A fitted model's guesses for real and hypothetical materials (not first-principles results).

Compound, Space group, System, Theory, Remark, Result
ZrTa2C2, R-3m, -, ML-r²SCAN, -, B0 256 GPa
Bi2S3, Fddd, sulfur-site vacancy, ML-r²SCAN with HSE06 band edges, further charges may be stable, (+/0) charge transition level above the VBM 1.39 eV
ordered Rb0.75K0.25Te0.5S1.5, P-3m1, -, ML-HSE, -, predicted VBM–CBM gap 2.86 eV
C, P6_3/mmc, isolated Y solute atom, ML-r²SCAN+rVV10, -, impurity solution energy relative to its pure element 6.16 eV
BiCuTe2, Pnma, Y on Cu's site, ML-r²SCAN+rVV10 with HSE06 band edges, further charges may be stable, (+/0) charge transition level above the VBM 0.77 eV
"In0.9375Ga0.0625As0.1875P0.8125/In0.4375Al0.5625As0.5P0.5 interface, (001) orientation, at the in-plane lattice constant of AlAs", -, -, ML-HSE06 with spin–orbit coupling, this method failed a lab check, conduction band offset of In0.4375Al0.5625As0.5P0.5 with respect to In0.9375Ga0.0625As0.1875P0.8125 0.49 eV
Sc2Au, Pnma, (201) surface, ML-r²SCAN, -, surface formation energy 1.50 J/m^2
a-Ge20Te5Se75 (at.%), -, -, ML-r²SCAN with HSE06's shift, a learned potential made the glass; this method failed a lab check, predicted optical band gap (Tauc) 1.60 eV
IrC2H6SeCl5, Cmc21, -, ML-r²SCAN+rVV10, -, hole mass 4.2 m_e
(001) O3SrTi surface, P2_1/m, -, ML-r²SCAN, -, surface formation energy 0.66 J/m^2
BaBe3O4, I-42m, -, ML-r²SCAN, -, predicted VBM–CBM gap 4.45 eV
Li3O4Ta, C2/c, carbon on the oxygen site, ML-r²SCAN with HSE06 band edges, further charges may be stable, (0/−) charge transition level above the VBM 3.07 eV
TiIr–Ga2AsSb (001) interface, -, -, ML-r²SCAN, -, interface energy 0.76 J/m^2
CaP2SrZn, Cmc2_1, lithium on the zinc site, ML-r²SCAN with HSE06 band edges, further charges may be stable, (0/−) charge transition level above the VBM 0.01 eV
ClH2LiSe, P2_1, -, ML-r²SCAN+D4, -, predicted VBM–CBM gap 4.54 eV
CoO14S2Sm2Sn2, P-1, -, ML-r²SCAN+U, without LO-TO splitting, top zone-centre optical mode 1158 cm^-1